C11H7AuIN (P-1, triclinic); ML-HSE06; estimated bandgap 2.8 eV
CaF6Sn (Pca21, orthorhombic); ML-HSE06; estimated bandgap 7.8 eV
FeILaO6 (P312, trigonal); ML-HSE06; estimated bandgap 1.6 eV
AsHfRh (Im-3m, cubic); ML-HSE06; estimated bandgap 0.0 eV
F8Ge2Mo (P-1, triclinic); ML-HSE06; estimated bandgap 2.3 eV
O6RuTi2 (P21/c, monoclinic); ML-HSE06; estimated bandgap 1.6 eV
Ba6Eu4O24Sb2W3 (Fddd, orthorhombic); ML-HSE06; estimated bandgap 0.8 eV
Ag3Ga44PdSr4 (Pm, monoclinic); ML-HSE06; estimated bandgap 0.0 eV
Cs3BaDy6In2Ag9Te19 (Pc); ML-G0W0 with spin-orbit coupling (remark: 4f levels left out); estimated bandgap 1.6 eV
O4RuV (Fm-3m, cubic); ML-HSE06; estimated bandgap 0.2 eV
SrAs2Cl8 (Pmna); ML-HSE06; estimated bandgap 4.5 eV
Co4FeGa3 (P4/mmm, tetragonal); ML-HSE06; estimated bandgap 0.0 eV
Mn7S16SiV4 (R3m, rhombohedral); ML-HSE06; estimated bandgap 0.7 eV
LaAuO2 (Pm); ML-HSE06; estimated bandgap 2.9 eV
FeGdLi2O4 (I-42m, tetragonal); ML-HSE06; estimated bandgap 4.4 eV
LiAl2S2N (Cmc21); an ML model of an optimally tuned hybrid; estimated bandgap 5.8 eV
PSeTi2 (R3m, rhombohedral); ML-HSE06; estimated bandgap 0.0 eV
Hg3InLi6 (P21/m, monoclinic); ML-HSE06; estimated bandgap 0.0 eV
AsCd2Ge2N3 (C2, monoclinic); ML-DD-r2SCANH with spin-orbit coupling; estimated bandgap 1.3 eV
As2Ca4O (I4/mmm, tetragonal); ML-G0W0 with spin-orbit coupling; estimated bandgap 2.4 eV
BaBr4Tl2 (Pbam, orthorhombic); ML-HSE06; estimated bandgap 3.8 eV
Cu3KS2 (R-3m, rhombohedral); ML-HSE06; estimated bandgap 2.3 eV
AuBaP (P213, cubic); ML-GW (G0W0@r2SCAN); estimated bandgap 1.0 eV
BrH2RbSe (P31m, trigonal); ML-HSE06; estimated bandgap 4.8 eV
RbSb3Mo2O14 (Imm2); ML-HSE06; estimated bandgap 3.7 eV
Ni3Pu10S20Tl5V2 (Cmcm, orthorhombic); ML-HSE06; estimated bandgap 0.3 eV
NaO6Pd3 (Pbam, orthorhombic); ML-HSE06; estimated bandgap 0.1 eV
CdGaInO4 (R3m, rhombohedral); ML-DD-RSH-CAM with spin-orbit coupling; estimated bandgap 3.6 eV
NaRuO4 (I41/a); ML-HSE06; estimated bandgap 1.4 eV
Au6Cs3RbS5 (P31m, trigonal); ML-GW (G0W0@HSE06); estimated bandgap 4.1 eV
BiO4Pb2Tl (Pmn21, orthorhombic); ML-HSE06; estimated bandgap 2.4 eV
Al2Ga4S3Te3 (Cc, monoclinic); ML-HSEsol; estimated bandgap 1.8 eV